At the ML-r²SCAN level, ZnO-SnO₂-In₂O₃ glass (34.3 mol% SnO₂ and 10.5 mol% In₂O₃, balance ZnO) (remark: a learned potential made the glass) shows a static dielectric constant of 14.8. At the ML-r²SCAN level, As₄₁Se₄₀B₁₉ glass (remark: a learned potential made the glass) shows a static dielectric constant of 10.2. According to ML-r²SCAN, W₇₀H₂₃N₇ glass (2.288 g/cm3) (remark: a learned potential made the glass) has a static dielectric constant of 16.7. According to ML-r²SCAN, amorphous Sn70Zn30 oxide (remark: a learned potential made the glass) has a static dielectric constant of 14.7. According to ML-r²SCAN, Si₀.₇₄Mg₀.₁₇B₀.₀₉O₁.₃N₀.₃₂ glass (remark: a learned potential made the glass) has a static dielectric constant of 5.65. At the ML-r²SCAN level, TiO₂-Ga₂O₃ glass (molar ratio 88.9:11.1) (remark: a learned potential made the glass) shows a static dielectric constant of 26.2. According to ML-r²SCAN, TiO₂-doped SiO₂ glass (19 mol% TiO₂) (remark: a learned potential made the glass) has a static dielectric constant of 4.96. According to ML-r²SCAN, amorphous Al47Si38P15 oxide (remark: a learned potential made the glass) has a static dielectric constant of 5.15.